LaCr4Al8 in I4/mmm, #139, (116) surface by ML-r2SCAN → work function Φ 4.0 eV
Mg(0001) deposited on β-silicon nitride-structured Si3N4(0001) by ML-r2SCAN+rVV10 (remark: this method failed a lab check) → work of separation 1.6 J/m^2
Cs2AgAu3I8 in P1, #1 by ML-r2SCAN+rVV10 → electron band mass 0.6 m_e
glassy Si30.2Mg7.9B3.3O29.3N29.3 by ML-r2SCAN+rVV10 (remark: a learned potential made the glass) → density 2.7 g cm⁻³
Ca9Nb2SbO24 in Pm by ML-r2SCAN+U → G-modulus 40 GPa
glassy Hf-Al-La-O (cation ratio Hf:Al:La = 55:31:14) by ML-r2SCAN (remark: a learned potential made the glass) → zero-frequency dielectric constant 17
TcTe7S4O27Cl in P1, #1 by ML-HSE06 → predicted energy band gap 3.1 eV
ZrSnS3 in Pnma, S vacancy, in the growth that favours it most by ML-r2SCAN+rVV10 with HSE06 band edges (remark: further charges may be stable) → defect formation energy with EF halfway between the VBM and CBM 1.5 eV
TiB in contact with CdTe(001) by ML-r2SCAN with HSE06 band edges (remark: this method failed a lab check) → barrier height ΦBn 0.4 eV
amorphous Al63Zr17Ti12Si8 oxide by ML-r2SCAN+rVV10 (remark: a learned potential made the glass) → modulus of elasticity in tension 141 GPa
glassy Y25.8Si16.6B1.3O20.8N35.4 by ML-r2SCAN+rVV10 (remark: a learned potential made the glass) → density 4.4 g cm⁻³
BeCN2 in I-42d by ML-r2SCAN → formation energy from the elements -0.5 eV per atom
SrAlCuS3 in P222, #16 by ML-r2SCAN (remark: without LO-TO splitting) → maximum zone-center phonon frequency (no LO-TO splitting) 474 1/cm
dinickel germanide in Pnma, #62, (100) surface by ML-RPBE → energy of oxygen adsorption with the revised Perdew–Burke–Ernzerhof (RPBE) functional 1.0 eV
LaTeO4Cl in C2/m, #12, Bi_O center by ML-r2SCAN with HSE06 band edges (remark: further charges may be stable) → (+1/0) thermodynamic transition level above the valence band edge 2.6 eV
amorphous Sb63Sc37 oxide by an ML model of a learned potential → density 4.3 g cm⁻³
HgGeSb2 in I-42d, (110) surface by ML-r2SCAN → surface energy 0.4 J/m^2
Y2Mn2NiSb2P2Ru in P3, #143 by ML-r2SCAN → predicted energy band gap 0.0 eV
La2Sc4Al2GaRh3 in Fm-3m, #225 by ML-r2SCAN → bulk modulus 91 GPa
CoAl(110) on MoO2(010) (tugarinovite structure) by ML-r2SCAN+rVV10 (remark: this method failed a lab check) → work of separation 2.0 J/m^2
Ce2GeTe4 in Pnma, #62, (101) surface by ML-r2SCAN+rVV10 → surface energy 0.5 J/m^2
CuAl2(101) on top of CaSe(100) by ML-r2SCAN+rVV10 with HSE06 band edges (remark: this method failed a lab check) → barrier height ΦBn 0.9 eV
MnFe3Pd12O32 in P1, #1 by ML-HSE06 → predicted energy band gap 2.0 eV
amorphous Hf63Al22Mg15 oxide by ML-r2SCAN+rVV10 (remark: a learned potential made the glass) → density 7.7 g cm⁻³
PtSCl2 in C2/c, Al on Pt's site by an ML model of the study of a defect (r2SCAN+rVV10, against HSE06's band edges, with one trapped carrier's self-interaction removed) (remark: further charges may be stable) → defect formation energy at mid-gap under the most favorable growth conditions 1.5 eV
Pt2Si(100) on top of CaGa2As2(10-14) by ML-r2SCAN+rVV10 with HSE06 band edges (remark: this method failed a lab check) → barrier height ΦBn 0.8 eV
glassy Si-Y-O (cation ratio Si:Y = 93:7) by an ML model of a learned potential → density 2.3 g cm⁻³
YIrGa3 in Cmmm, #65 by ML-r2SCAN, quasi-harmonic to first order → r²SCAN orientation-averaged coefficient of linear thermal expansion at 300 K 11 10⁻⁶/K
Ta alloyed with V (T = 550 K) by ML-r2SCAN → GB segregation free energy -0.4 eV
Bi2Ir2O7(100) on top of Ba3As2O8(0001) by ML-r2SCAN+rVV10 with HSE06 band edges (remark: this method failed a lab check) → barrier height ΦBn 2.8 eV
Ca3MgAlSiO2N in R3m, #160, (10-17) surface by ML-r2SCAN → surface energy 1.0 J/m^2
Ba8LaPtAu5Se in P2/m, #10, (001) surface by ML-r2SCAN → work function Φ 2.3 eV